Q: What does ML-DFT (r2SCAN) give for KLaSiO₄ in P2₁/c?
A: The high-frequency dielectric constant is 3.14.

Q: What does ML-DFT (r2SCAN) give for CePt₂Si₂ in P4/nmm?
A: The unscreened plasma frequency is 3.41 eV.

Task: estimate the ML-DFT (r2SCAN) result for LiInAs2O7 in C2 (temperature: 300).
Answer: direction-averaged phonon thermal conductivity of the isotopically pure crystal at 300 K from the Boltzmann transport equation with r2SCAN 2.43 W/m·K

Q: What does ML-DFT (r2SCAN) give for Mo2N on 6H-SiC(0001)?
A: The interface energy E_int is 1.11 J m-2.